# Surrogate-model predictions for known or invented materials (not simulated directly)

Cmcm ScGe(001) on F-43m CuI(110) was studied in ML-r²SCAN+rVV10 (remark: this method failed a lab check), where its separation work equals 0.94 J/m². Within ML-r²SCAN+rVV10, a trigonal Te(101̄0)/CsCl-type TlCl(110) stack (remark: this method failed a lab check) is found to have a separation work of 0.32 J/m². a cubic HfN(100)/ferroelectric orthorhombic ZrO₂(110) stack was studied in ML-r²SCAN+rVV10 (remark: this method failed a lab check), where its separation work equals 2.09 J/m². Within ML-r²SCAN+rVV10, a L21 Co₂FeAl(110)/cubic SnTe(100) stack (remark: this method failed a lab check) is found to have a separation work of 1.80 J/m². a trigonal SrMg₂Bi₂(101̄1)/cubic Sc₂O₃(110) stack was studied in ML-r²SCAN+rVV10 (remark: this method failed a lab check), where its separation work equals 0.94 J/m². I4/mmm TaNi2(001) on Immm LiC(101) was studied in ML-r²SCAN+rVV10 (remark: this method failed a lab check), where its separation work equals 1.80 J/m². Within ML-r²SCAN+rVV10, a tetragonal NbAs(103)/trigonal Nd₂O₂S(0001) stack (remark: this method failed a lab check) is found to have a separation work of 0.95 J/m². a cubic Nb₃Sn(100)/hexagonal CdSe(112̄0) stack was studied in ML-r²SCAN+rVV10 (remark: this method failed a lab check), where its separation work equals 1.91 J/m².